Neural-network predictions for possibly hypothetical materials:

In2 Nb1 O1 (P4/nmm, tetragonal)
functional: ML-DFT-PBEsol
bulk resistivity at room temperature: 23.6 uOhm cm

bilayer Ta2S5
functional: ML-r²SCAN+rVV10
remark: this method failed a lab check
separation work: 0.303 J m⁻²

AlSnBr2N3O3 (Imm2)
functional: ML-r²SCAN+rVV10
electron band mass: 0.95 m_e

Cu1 In1 Te4 Zr1 (P4/nmm, tetragonal), (101) surface plane
functional: ML-r²SCAN+rVV10
specific surface energy: 0.36 J m⁻²

crystalline CdNb/a-ZrO2 stack
functional: ML-DFT (r2SCAN)
remark: a learned potential made the glass; this method failed a lab check
effective work function: 3.67 eV

In1 Ni4 Pt2 Se14 V3 (P-1, triclinic)
functional: ML-DFT (r2SCAN)
bulk modulus: 52 GPa

Ga1 Mg1 Rh1 Ti1 (F-43m, cubic), paired Ga-on-Ti and Ti-on-Ga antisites, charge: 0
functional: ML-DFT (r2SCAN)
energy cost of swapping two nearby atoms: 0.81 eV

tetragonal Ta2Se(001) on monoclinic Cu2SnS3(010)
functional: ML-r²SCAN+rVV10
remark: this method failed a lab check
interface separation energy: 0.43 J m⁻²

Cr5 Ge3 (P6_3/mcm, hexagonal)
functional: ML-DFT (r2SCAN)
mean linear CTE at 300 K: 15.7 ppm/K

Ag2 Hf1 O5 Si1 (I4/mmm, tetragonal)
functional: ML-r²SCAN+U
bulk modulus: 147 GPa

Ag (metallic silver) (Fm-3m, cubic), Ga at infinite dilution
functional: ML-DFT (r2SCAN)
enthalpy of solution from the pure element: -0.03 eV

SiGe (Ge fraction 0.3125)/SiGe (Ge fraction 0.46875) heterostructure, pseudomorphic on Si0.75Ge0.25(001)
functional: ML-HSE06 with spin–orbit coupling
remark: this method failed a lab check
conduction band offset ΔE_c (positive if lower in the first layer): 0.08 eV

Cl48 K7 Pb1 Rb16 Rh8 (Cm, monoclinic)
functional: ML-HSEsol
estimated energy band gap: 1.27 eV

Cd2 Ho1 In1 (Pmma, orthorhombic), (001) surface plane
functional: ML-RPBE
nitrogen adsorption energy calculated with the RPBE functional: -0.59 eV

Cu2 Hf1 S5 Sr2 (Pca2_1, orthorhombic)
functional: ML-DFT (r2SCAN)
bulk modulus: 58 GPa

Ga2 O8 Sr3 Zr1 (P-3m1, trigonal)
functional: ML-DFT (r2SCAN)
bulk modulus: 111 GPa